| Crystal | Theory | Remark | Electron barrier [eV] |
|---|---|---|---|
| HfN on 3C-SiC(100) | ML-r²SCAN with HSE06 band edges | this method failed a lab check | 0.4 |
| Ti<sub>3</sub>Cu<sub>4</sub> on AlGaAs<sub>2</sub>(001) | ML-r²SCAN with HSE06 band edges | this method failed a lab check | 0.8 |
| TaC on InGaAs<sub>2</sub>(110) | ML-r²SCAN with HSE06 band edges | this method failed a lab check | -0.3 |
| V<sub>3</sub>Sn on BeTe(110) | ML-r²SCAN with HSE06 band edges | this method failed a lab check | 1.7 |
| HfSi on AlN(0001) | ML-r²SCAN with HSE06 band edges | this method failed a lab check | 2.5 |
| RhGe on β-Ga<sub>2</sub>O<sub>3</sub>(-201) | ML-r²SCAN with HSE06 band edges | this method failed a lab check | 0.6 |
| V2Ga5 on diamond(001) | ML-r²SCAN with HSE06 band edges | this method failed a lab check | 4.2 |
| VNi<sub>2</sub>Ga on InGaAs<sub>2</sub>(110) | ML-r²SCAN with HSE06 band edges | this method failed a lab check | -0.2 |
| Zr on N-terminated diamond(001) | ML-r²SCAN with HSE06 band edges | this method failed a lab check | 3.7 |
| Ta<sub>2</sub>Si on ZnS(110) | ML-r²SCAN with HSE06 band edges | this method failed a lab check | 1.2 |
| TaV<sub>2</sub> on c-BN(001) | ML-r²SCAN with HSE06 band edges | this method failed a lab check | 3.2 |
| HfRh on AlN(000-1) | ML-r²SCAN with HSE06 band edges | this method failed a lab check | 2.4 |
| Ti<sub>2</sub>AlC on Si(111), with segregated Ti | ML-r²SCAN with HSE06 band edges | this method failed a lab check | 0.3 |
| Ni<sub>3</sub>Sn<sub>4</sub> on ZnS(001) | ML-r²SCAN with HSE06 band edges | this method failed a lab check | 1.5 |
| PtBi2 on 6H-SiC(0001) | ML-r²SCAN with HSE06 band edges | this method failed a lab check | 1.3 |
| YGe on AlGaAs<sub>2</sub>(110) | ML-r²SCAN with HSE06 band edges | this method failed a lab check | 0.8 |